- YScSiS (R3m, no. 160): ML-r2SCAN bulk modulus 82 GPa
- YP (Pnma), neutral P vacancy, P-rich: ML-r2SCAN defect formation energy 3.3 eV